At the ML-r²SCAN level, MgInSn (space group F4̄3m) shows an elastic constant (C44) of 9.6 GPa. According to ML-r²SCAN, Y4Ni2GaAs4 (space group C2/m) has an elastic constant (C44) of 63.9 GPa. At the ML-r²SCAN+rVV10 level, Na₄Si₂Se₅ (space group P1̄) shows an elastic constant (C44) of 15.4 GPa. At the ML-r²SCAN level, Cs₆Na₁₅Tl₁₈H (space group Pm3̄) shows an elastic constant (C44) of 10.9 GPa. At the ML-r²SCAN level, Ca₂InSbPtS₇O₅ (space group R3̄m) shows an elastic constant (C44) of 21.8 GPa. According to ML-r²SCAN, Y₂HfO₅ (space group Pnma) has an elastic constant (C44) of 86.9 GPa. At the ML-r²SCAN level, La₆Si₂Ni₆Ag₃Ge (space group P4̄m2) shows an elastic constant (C44) of 19.1 GPa. According to ML-r²SCAN, LaNiAs₂Al₄ (space group P4/mmm) has an elastic constant (C44) of 52.5 GPa. According to ML-r²SCAN+rVV10 and r²SCAN, ordered Mg₀.₅Hg₀.₅S (space group P1̄) has an elastic constant (C44) of 12.9 GPa. At the ML-r²SCAN level, La₆Hf₃Si₅N₁₀O₁₀ (space group C2) shows an elastic constant (C44) of 80.7 GPa. At the ML-r²SCAN level, K2CdO2 (space group I4/mmm) shows an elastic constant (C44) of 9.6 GPa. At the ML-r²SCAN level, Ta₃Nb₆Ga₅Ni₆W (space group R3) shows an elastic constant (C44) of 92.2 GPa. According to ML-r²SCAN, Hf2AlFe2Ni2Sn (space group C2/m) has an elastic constant (C44) of 86.7 GPa. At the ML-r²SCAN level, Sc₆TiAgRuRhPb₃ (space group P4/mmm) shows an elastic constant (C44) of 46.7 GPa. According to ML-r²SCAN+rVV10, CH₃I₃Te (space group P2₁/c) has an elastic constant (C44) of 5.0 GPa. According to ML-r²SCAN, Zr₅Ru₄As (space group C2/m) has an elastic constant (C44) of 71.5 GPa. At the ML-r²SCAN level, Sr₆TiO₈ (space group Fm3̄m) shows an elastic constant (C44) of 56.7 GPa. At the ML-r²SCAN level, ZnAl2TeS3 (space group P1) shows an elastic constant (C44) of 40.7 GPa. According to ML-r²SCAN, YMg₄Sc₃Ag₄Se₁₂ (space group Cmcm) has an elastic constant (C44) of 26.1 GPa. According to ML-r²SCAN, TlHfF₇ (space group P2₁/c) has an elastic constant (C44) of 43.2 GPa. At the ML-r²SCAN level, Ca₆Hg₃MoPb₂O₁₄ (space group P2₁) shows an elastic constant (C44) of 29.6 GPa. At the ML-r²SCAN level, Zr₃TaRu₂ (space group P4/mmm) shows an elastic constant (C44) of 72.2 GPa. At the ML-r²SCAN level, SnMn₂Al₃ (space group P6/mmm) shows an elastic constant (C44) of 60.3 GPa. At the ML-r²SCAN level, Ti₃Ag₃O (space group Fd3̄m) shows an elastic constant (C44) of 52.3 GPa.